Properties predicted by machine learning for real and hypothetical materials (not calculations).

ML-r2SCAN+rVV10 run on melt-quenched amorphous WLaHfOx (W:La:Hf = 47:34:19) (remark: a learned potential made the glass) finished: density ρ = 6.7 g/cm³
ML-r2SCAN meta-GGA run on a-Co–Fe–Nb–B (66 at.% Co, 17 at.% Fe, 13 at.% Nb and 4 at.% B) (remark: a learned potential made the glass) finished: density ρ = 8.6 g/cm³
ML-r2SCAN+rVV10 run on amorphous Al54B46 oxynitride with 24% N (remark: a learned potential made the glass) finished: density ρ = 2.7 g/cm³
ML-r2SCAN+rVV10 run on amorphous Bi53Nb30Ga9Al8 oxide (remark: a learned potential made the glass) finished: density ρ = 6.8 g/cm³
ML-r2SCAN+rVV10 run on melt-quenched amorphous tantalum silicon zirconium oxide (Si/(Ta+Si+Zr) = 0.17, Zr/(Ta+Si+Zr) = 0.05) (remark: a learned potential made the glass) finished: density ρ = 6.5 g/cm³
ML-r2SCAN+rVV10 run on melt-quenched amorphous phosphorus aluminum oxide (Al/(P+Al) = 0.22) (remark: a learned potential made the glass) finished: density ρ = 2.5 g/cm³
ML-r2SCAN+rVV10 run on amorphous Zr86Sr14 oxide (remark: a learned potential made the glass) finished: density ρ = 5.3 g/cm³
ML-r2SCAN meta-GGA run on a-Al–Nb (79 at.% Al and 21 at.% Nb) (remark: a learned potential made the glass) finished: density ρ = 4.4 g/cm³